Cs2TlCd2F7 (space group I4/mmm) by ML-r2SCAN shifted to the HSE06 gap → zero-frequency electronic birefringence Δn(0) 0.0024
SrMg3Au2 (space group Immm) by ML-DFT (r2SCAN) → solar absorptance of an opaque sample 26.3 %
RbIrIO6 (space group P312) by ML-r2SCAN shifted to the HSE06 gap → n(0) 2.13
Sc2OBr (space group C2/c, No. 15) by ML-DFT (r2SCAN) → resistivity–mean free path product along the worst axis 165 ×10⁻¹⁶ Ω m²
Ta5VSi12Mo13Rh9 (space group P4mm, No. 99) by ML-DFT (r2SCAN) → rms band velocity at the Fermi level 3.63 ×10⁵ m/s
Na10B14O25Cl2 (space group F23, No. 196) by ML-DFT (r2SCAN) → maximum polar-mode LO frequency ωLO 1422 cm-1
NiPdGe2 (nickel palladium germanide) (space group P2_1/m, No. 11) by ML-DFT (r2SCAN) → rms band velocity at the Fermi level 6.39 ×10⁵ m/s
MnCuGa intermetallic (space group P6_3/mmc, No. 194) by ML-DFT (r2SCAN) → lowest plasmon excitation energy 15.4 eV
Nd2MnAl2Ga11Ni2 (space group P4/mmm) by ML-DFT (r2SCAN) → Debye temp. 344 K
BaSnTe2 (barium tin telluride) (space group P4/mmm, No. 123) by ML-r2SCAN+rVV10 → largest frequency gap in the phonon band structure 0 cm-1
C13H17ClO3 (space group P2_1, No. 4) by ML-DFT (r2SCAN) → r2SCAN Eg w/o SOC 3.85 eV
C6H3ClN2O5 (space group P2_1, No. 4) by ML-r2SCAN with spin–orbit coupling → r2SCAN+SOC band gap 2.07 eV
Ba5CuAgPtO (space group P4/mmm, No. 123) by ML-DFT (r2SCAN) → magnitude of the spin polarization at the Fermi level 5.2 %
Ba4Zn2GaSi5 (barium zinc gallium silicide) (space group P-6m2, No. 187) by ML-DFT (r2SCAN) → reflectance at 450 nm 38.1 %
PbScInBr6 (lead scandium indium bromide) (space group P312, No. 149) by ML-r2SCAN+rVV10 shifted to the HSE06 gap → predicted absorption onset relative to the band gap 0.111 eV
GeRu2C3F24 (space group P1) by ML-hybrid DFT (HSE06) → predicted minimum direct band gap 2.58 eV